Estimates from a network trained on simulations for materials that may not exist

We ran an ML model of a dielectric-dependent hybrid + spin-orbit coupling on the KTa$_{0.75}$Nb$_{0.25}$O$_{3}$–BiYO$_{3}$ heterointerface, coherently strained to (001)-oriented LaGaO$_{3}$ (remark: this method failed a lab check) and found that its electron barrier from the first layer into the second is 1.34 eV. We ran an ML model of a dielectric-dependent hybrid + spin-orbit coupling on the LaAl$_{0.75}$Sc$_{0.25}$O$_{3}$–PbHfO$_{3}$ heterointerface, coherently strained to (001)-oriented LaInO$_{3}$ (remark: this method failed a lab check) and found that its electron barrier from the first layer into the second is -1.54 eV.